Estimates from a network trained on simulations for possibly hypothetical materials (not first-principles results):

melt-quenched amorphous Ta0.62Hf0.3B0.08O2.27
functional: ML-r²SCAN with HSE06's shift
remark: a learned potential made the glass; this method failed a lab check
predicted Eg (Tauc): 4.79 eV

amorphous Ti92Si8 oxide
functional: ML-r²SCAN with HSE06's shift
remark: a learned potential made the glass; this method failed a lab check
predicted Eg (Tauc): 4.04 eV

amorphous Sb15Ge30As55
functional: ML-r²SCAN with HSE06's shift
remark: a learned potential made the glass; this method failed a lab check
predicted Eg (Tauc): 0.48 eV

melt-quenched amorphous Si0.55Al0.45OxNy (N/(N+O) = 0.33)
functional: ML-r²SCAN with HSE06's shift
remark: a learned potential made the glass; this method failed a lab check
predicted Eg (Tauc): 5.39 eV